Estimated by a model fitted to DFT

Pm-3m ScPt3(110) on Pm-3m LaMg(110) by ML-r2SCAN+rVV10 => work of separation 4.6 J/m²
cubic HoTl(100)/C49 ZrSi2(021) interface by ML-r2SCAN+rVV10 => work of separation 2.9 J/m²
pyrite-type PdAs2(100)/pyrite-type PtAs2(100) interface by ML-r2SCAN+rVV10 (remark: this method failed a lab check: work of separation) => work of separation 2.1 J/m²
cubic YSb(100)/hexagonal MoSe2(0001) interface by ML-r2SCAN+rVV10 (remark: this method failed a lab check: work of separation) => work of separation 0.3 J/m²
tetragonal WSi2(110)/hexagonal Sc5Si3(0001) interface by ML-r2SCAN+rVV10 => work of separation 3.2 J/m²
TaN(10-10) (P-6m2)/fcc Pb(110) interface by ML-r2SCAN+rVV10 => work of separation 0.9 J/m²
monoclinic BiO2(100)/orthorhombic NaAlF4(010) interface by ML-r2SCAN+rVV10 => work of separation 0.6 J/m²
P6222 TaGe2(10-10) on Fm-3m Rb2Se(110) by ML-r2SCAN+rVV10 (remark: this method failed a lab check: work of separation) => work of separation 1 J/m²
CuAu(101) in contact with HfO2(110) (polar orthorhombic hafnia type) by ML-r2SCAN+rVV10 (remark: this method failed a lab check: a work of adhesion's change between two substrates) => work of separation 1.2 J/m²
I4/mmm Ba2ZrO4(001) on Fd-3m C(111) by ML-r2SCAN+rVV10 => work of separation 0.1 J/m²
cubic LaP(100)/defect chalcopyrite ZnAl2Te4(100) interface by ML-r2SCAN+rVV10 => work of separation 0.4 J/m²
Pm-3m YbHg(110) on Pm-3m K3OI(100) by ML-r2SCAN+rVV10 (remark: this method failed a lab check: work of separation) => work of separation 1.3 J/m²
Y(0001) in contact with TaN(11−20) (ε-TaN type) by ML-r2SCAN+rVV10 (remark: this method has passed no lab check, and failed one on pairs that react) => work of separation 3.4 J/m²
fcc Pd(110)/hexagonal CaIn2P2(0001) interface by ML-r2SCAN+rVV10 (remark: this method failed a lab check: work of separation) => work of separation 3.3 J/m²
cubic LaSn3(100)/tetragonal ZrSiS(001) interface by ML-r2SCAN+rVV10 => work of separation 1.1 J/m²
Zr(0001) in contact with Ta-terminated ε-Fe2N-structured Ta2N(10−11) by ML-r2SCAN+rVV10 (remark: this method has passed no lab check, and failed one on pairs that react) => work of separation 4.5 J/m²